Values estimated by a neural network for known or invented materials (not simulated directly):

When tetragonal Cu₄NiPt₃O₁₁ (space group #119) is calculated with ML-r2SCAN+U, the B0 is 184 GPa.

We ran ML-DFT (r2SCAN) on triclinic Li₆Zn₆V₅AsO₂₄ (space group #1) and found that its B0 is 71 GPa.

When Ba8AgGe2 (space group C2/m) is calculated with ML-DFT-PBEsol, the B0 is 15 GPa.

When trigonal PuTi₄ReC₃ (space group #147) is calculated with ML-DFT (r2SCAN), the B0 is 178 GPa.

When monoclinic Mn₂InGaSn₆Rh₇ (space group #5) is calculated with ML-DFT (r2SCAN), the B0 is 137 GPa.

We ran ML-r2SCAN+U+rVV10 on hexagonal Tl₃Mo₂Cl₉ (space group #194) and found that its B0 is 21 GPa.

We ran ML-DFT (r2SCAN) on tetragonal LaPS₄ (space group #142) and found that its B0 is 38 GPa.

When Ca2LaAu6 (space group Imma) is calculated with ML-DFT (r2SCAN), the B0 is 73 GPa.

When rhombohedral MnSnTe₃ (space group #148) is calculated with ML-r2SCAN+rVV10, the B0 is 37 GPa.

We ran ML-DFT (r2SCAN) on monoclinic ScZrAg (space group #12) and found that its B0 is 85 GPa.

When La3SnSb (space group Pnma) is calculated with ML-r2SCAN+rVV10, the B0 is 51 GPa.

When Th4NiC2Al2 (space group I4/mmm) is calculated with ML-DFT (r2SCAN), the B0 is 98 GPa.

When Mg8CaN6 (space group P63/mcm) is calculated with ML-DFT (r2SCAN), the B0 is 113 GPa.

We ran ML-r2SCAN+rVV10 on cubic Sr₄Al₆O₁₃ (space group #217) and found that its B0 is 93 GPa.

When tetragonal ordered Hf₀.₈Zr₀.₂Sb (space group #87) is calculated with ML-DFT-PBEsol, the B0 is 105 GPa.

We ran ML-DFT (r2SCAN) on rhombohedral Sr₈Ra₁₈ZnO₂₇ (space group #166) and found that its B0 is 72 GPa.